| crystal | functional | remark | mass per unit volume [g/cm^3] |
|---|---|---|---|
| amorphous Ga39In38Sn18Ge5 oxide | ML-r²SCAN+rVV10 | a learned potential made the glass | 6.16 |
| non-crystalline SiBaAlBO$_{x}$N$_{y}$ (Si:Ba:Al:B = 53:31:10:6, O:N = 44:56) | ML-r²SCAN+rVV10 | a learned potential made the glass | 3.86 |
| amorphous Co73P24W3 | ML-DFT (r2SCAN) | a learned potential made the glass | 8.47 |
| non-crystalline K$_{45}$S$_{46}$Te$_{9}$ | ML-r²SCAN+rVV10 | a learned potential made the glass | 3.23 |
| amorphous In56Fe18W14Sn12 oxide | ML-r²SCAN+rVV10 | a learned potential made the glass | 6.69 |
| non-crystalline In$_{0.58}$Sn$_{0.31}$La$_{0.11}$O$_{1.655}$ | ML-r²SCAN+rVV10 | a learned potential made the glass | 6.70 |
| non-crystalline In$_{0.8}$Si$_{0.09}$Ge$_{0.07}$Al$_{0.04}$O$_{1.58}$ | ML-r²SCAN+rVV10 | a learned potential made the glass | 6.22 |
| non-crystalline N$_{12}$Ni$_{85}$P$_{3}$ | ML-DFT (r2SCAN) | a learned potential made the glass | 8.36 |
| non-crystalline SiZrAlHfO$_{x}$N$_{y}$ (Si:Zr:Al:Hf = 42:41:15:2, O:N = 62:38) | ML-r²SCAN+rVV10 | a learned potential made the glass | 4.22 |
| non-crystalline Ge$_{13}$Se$_{40}$Te$_{47}$ | ML-r²SCAN+rVV10 | a learned potential made the glass | 5.01 |
| non-crystalline BSiAlO$_{x}$N$_{y}$ (B:Si:Al = 48:42:10, O:N = 50:50) | ML-r²SCAN+rVV10 | a learned potential made the glass | 2.36 |
| non-crystalline Sb$_{12}$Se$_{29}$Te$_{59}$ | ML-r²SCAN+rVV10 | a learned potential made the glass | 5.51 |
| amorphous Sb23Sr16S32Se29 | ML-r²SCAN+rVV10 | a learned potential made the glass | 4.47 |
| non-crystalline Te$_{0.58}$Ti$_{0.42}$O$_{2}$ | ML-r²SCAN+rVV10 | a learned potential made the glass | 4.92 |
| non-crystalline Ge$_{13}$Se$_{76}$Te$_{11}$ | ML-r²SCAN+rVV10 | a learned potential made the glass | 4.41 |
| non-crystalline Ga$_{0.49}$Hf$_{0.35}$Sn$_{0.16}$O$_{1.755}$ | ML-r²SCAN+rVV10 | a learned potential made the glass | 7.07 |
| non-crystalline HfZrO$_{x}$N$_{y}$ (Hf:Zr = 53:47, O:N = 51:49) | ML-r²SCAN+rVV10 | a learned potential made the glass | 7.96 |
| amorphous Si52Al35Y13 oxynitride with 33% N | ML-r²SCAN+rVV10 | a learned potential made the glass | 3.24 |
| non-crystalline BWO$_{x}$N$_{y}$ (B:W = 57:43, O:N = 86:14) | ML-r²SCAN+rVV10 | a learned potential made the glass | 4.49 |
| amorphous Mg68Si21N11 | ML-DFT (r2SCAN) | a learned potential made the glass | 2.07 |
| a-Co$_{55}$Mo$_{10}$Nb$_{21}$Ni$_{14}$ | ML-DFT (r2SCAN) | a learned potential made the glass | 9.11 |
| non-crystalline Nb$_{0.57}$Zr$_{0.28}$Ca$_{0.15}$O$_{2.135}$ | ML-r²SCAN+rVV10 | a learned potential made the glass | 4.63 |
| amorphous B–Ge–Si–O (18.2 at.% B, 15.3 at.% Ge, 2.9 at.% Si and 63.6 at.% O) | ML-r²SCAN+rVV10 | a learned potential made the glass | 2.73 |
| non-crystalline In$_{0.62}$Sn$_{0.18}$Zn$_{0.14}$Nb$_{0.06}$O$_{1.58}$ | ML-r²SCAN+rVV10 | a learned potential made the glass | 6.59 |